Crystal & Symmetry & Case & Method & Remark & Result \\
\hline
beryllium peroxide & C2/c & neutral missing O atom, under oxygen-rich conditions & ML-r2SCAN & - & defect formation energy 1.34 eV \\
Ba2Ge & Pnma & - & ML-GW (G0W0 from HSE06) & - & predicted band gap 0.47 eV \\
Au2AsTe & Cm & (20-1) face & ML-r²SCAN+rVV10 & - & work function 4.95 eV \\
amorphous 90ZrO2-10SrO (mol%) & - & - & ML-r²SCAN+rVV10 & a learned potential made the glass & formation energy -3.65 eV/atom \\